{"compound": "cubic RbAc3Er2Hg2Pt8", "space_group": "F-43m", "method": "ML-DFT (r2SCAN)", "bulk modulus K [GPa]": 96}
{"compound": "Sc4Bi3Se", "space_group": "Cmmm", "method": "ML-DFT (r2SCAN)", "bulk modulus K [GPa]": 68}